orthorhombic Cs3FCl2 (Amm2) was studied in ML-r2SCAN+rVV10, where its estimated band gap equals 5.3 eV.

Within ML-DFT (r2SCAN), hexagonal V2BiS (P-6) is found to have an estimated band gap of 0.0 eV.

Within ML-DFT (r2SCAN), CoHF2 (P4/mbm) is found to have an estimated band gap of 1.4 eV.

orthorhombic YLa2Ag4Si4 (Immm) was studied in ML-DFT (r2SCAN), where its estimated band gap equals 0.0 eV.